- scandium(III) sulfide (C2/m), interstitial H atom (H_i): ML-r2SCAN with HSE06 band edges (remark: further charges may be stable) transition level above valence band (+1/0) 1.90 eV
- Hg2BeTe3 (Cmc21), Te-on-Hg antisite (Te_Hg): ML-DD-RSH-CAM (remark: further charges may be stable) transition level above valence band (+1/0) 0.24 eV